Predictions of a model fitted to DFT for real and hypothetical materials (not simulated directly)

amorphous Fe79Co16C5
functional: ML-r²SCAN
remark: a learned potential made the glass; the modulus is about 15% above a fully relaxed glass's
modulus of elasticity: 153 GPa

KSrF3 (Pnma)
functional: ML-r²SCAN
remark: without LO-TO splitting
highest Γ-point phonon frequency: 392 1/cm

amorphous Si59Ta23Sc18 oxynitride with 20% N
functional: ML-r²SCAN
remark: a learned potential made the glass
energy of formation per atom: -2.6 eV per atom

amorphous Si0.8Ti0.2O2 on GaN
functional: ML-r²SCAN with hybrid band edges
remark: a learned potential made the glass; this method failed a lab check
conduction band discontinuity (Si0.8Ti0.2O2 minus GaN): 2.4 eV

a-TaON
functional: ML-r²SCAN+rVV10
remark: a learned potential made the glass
ΔE_form: -2.1 eV per atom

(100)-oriented LiZnBeAlS4 surface (Pc)
functional: ML-r²SCAN
ionization energy: 6.6 eV

PbSiO3 (lead metasilicate) (P212121)
functional: ML-HSE06 with spin-orbit coupling where it matters, over all directions
me*: 0.9 mₑ

BaRb2SnTe2S2 (C2)
functional: ML-r²SCAN and r²SCAN+rVV10
ε(0): 9

(010)-oriented Cs2NaInAs2 surface (Ibam), from the bulk band edges
functional: ML-r²SCAN
ionization energy: 1.9 eV

ZrGa2 on AlAs(001)
functional: ML-r²SCAN
specific interfacial energy: 0.8 J/m²

Pb3Sc4O12 (R3)
functional: ML-r²SCAN
formation energy per atom: -2.4 eV per atom

(100)-oriented ReIrCu2 surface (P21)
functional: ML-r²SCAN
workfunction: 4.9 eV

GdScMoWO6 (C2/c), 300 K
functional: ML-r²SCAN+U
kL (no isotope scattering): 7 W/(m·K)

Ru(11-20) contact to PbI2 monolayer
functional: ML-r²SCAN+rVV10 with HSE06 band edges
remark: this method failed a lab check
n-SBH: 0.7 eV

SrPbSe2 (Pm)
functional: ML-r²SCAN+rVV10, quasi-harmonic to first order
mean linear thermal expansion coefficient at room temperature from r2SCAN: 13 ×10⁻⁶ K⁻¹

Sr2HfO4 (I4/mmm), interstitial strontium
functional: ML-HSE
remark: further charges may be stable
(+/0) charge transition level above the VBM: 5.1 eV

LaYBe2As2O2 (P312)
functional: ML-HSE
electronic dielectric constant: 7.5

VCrCu2Sb2 (Cmm2), Sb and V on each other's sites, charge: 0
functional: ML-r²SCAN
formation energy of a pair of neighbouring anti-site defects: 2.4 eV

stack with a mixed oxide of europium (75%) and niobium (25%) between amorphous SiO2 and amorphous HfO2
functional: ML-r²SCAN
remark: a learned potential made the glass; this method failed a lab check; the HfO2 is largely crystalline
change in threshold voltage: -0.31 V

P42/mnm TaO2(101) on P-3c1 Hg4Nb2S9(0001), fit 2
functional: ML-r²SCAN+rVV10 with HSE06 band edges
remark: this method failed a lab check
n-SBH: 0.0 eV

C22H32N4O4 (P-1)
functional: ML-r²SCAN+rVV10
hole effective mass: 9 mₑ

Y2Cu6SiSn6S17 (P6/m)
functional: ML-r²SCAN
modulus of elasticity in shear: 24 GPa

(21-30)-oriented CaPtSn surface (P-62m)
functional: ML-r²SCAN
γ_surf: 1.0 J/m²

Sc2PtIr (Fm-3m)
functional: ML-r²SCAN
formation energy per atom: -1.2 eV per atom

LiCaPO4 (lithium calcium phosphate) (P61)
functional: ML-r²SCAN
formation energy per atom: -2.9 eV per atom

SrCa3CdO5 (Cm)
functional: ML-r²SCAN, quasi-harmonic to first order
mean linear thermal expansion coefficient at room temperature from r2SCAN: 12 ×10⁻⁶ K⁻¹

Re-doped Ti at 600 K
functional: ML-r²SCAN
free energy of grain boundary segregation: -0.4 eV

CaSc on top of SiO2
functional: ML-r²SCAN
remark: a learned potential made the glass; this method failed a lab check
Φm,eff: 3.0 eV

a-Ga9As44Se47
functional: ML-r²SCAN+D3
remark: a learned potential made the glass
predicted energy gap excluding band tails: 1.5 eV

AlxGa1−xP (x = 0.5)/InP heterojunction, strained to Al0.6875Ga0.3125P (001)
functional: ML-HSE06 with spin–orbit coupling
remark: this method failed a lab check
ΔEc (InP relative to Al0.5Ga0.5P): -0.3 eV

RaY2PdO5 (P4/mbm), Ce on Pd's site
functional: ML-HSE
remark: further charges may be stable
(+/0) charge transition level above the VBM: 3.0 eV

Ni6O (R-3m)
functional: ML-r²SCAN
bulk modulus: 203 GPa